Crystal & Symmetry & Theory & Result \\
\hline
Ca2NbWN5 & Cmc21 & ML-r²SCAN & estimated dE_g/d ln V 1.76 eV \\
Ge2Lu2Zn & P4/mbm & ML-r²SCAN & min. plasma freq. 2.97 eV \\
MnPt5 & Cmmm & ML-r²SCAN & Young's modulus 228 GPa \\
Cr3Hf18IrTi6Zr5 & P4/mmm & ML-r²SCAN & λ at the reflectance dip 449 nm \\
Ga3Li2Zn7 & I4/mmm & ML-r²SCAN & total density of states (TDOS) at E_F 0.219 per eV per atom \\
AsEuO3ScSr2 & P4/nmm & ML-r²SCAN & T_MF 13.4 K \\
antifluorite K2S (111) deposited on cubic Rb2Te (110) & - & ML-r²SCAN+rVV10 & potential step due to the interface dipole -0.90 eV \\
Ba2MgNi2 & P4/mbm & ML-r²SCAN & reflectivity (633 nm) 55.0 % \\
In2PtY5 & Pbam & ML-r²SCAN & C12 43 GPa \\
CoNaO2 & I-42d & ML-r²SCAN+U and HSE06 & C12 75 GPa \\
Li3AgBr4 & Pmn21 & ML-r²SCAN+SOC & valence-band spin-splitting coefficient α 0.0868 eV Å \\
AcAtS & R-3m & ML-HSE06 & clamped-ion polarisability 15.4 Å³ per formula unit \\
F4OTe & I4/m & ML-r²SCAN+rVV10 & energy offset between the first and second valence bands 0.003 eV \\
SrCaSn2O6 & Pmc21 & ML-r²SCAN & magnetization M 0.000 μB per atom \\
Al4Ir3Mn & Pmmm & ML-r²SCAN & interband imaginary permittivity ε″ at 1 eV 26.9 \\
GeSSi & Pnna & ML-DD-r²SCANH with spin-orbit coupling & difference between the lowest direct and fundamental band gaps (E_dir − E_g) in DD-r2SCANH 0.045 eV \\